{"compound": "(112̄1)-oriented Zr₆CrTe₂ surface", "space_group": "P6̄2m", "method": "ML-r2SCAN", "E_surf [J m⁻²]": 1.3}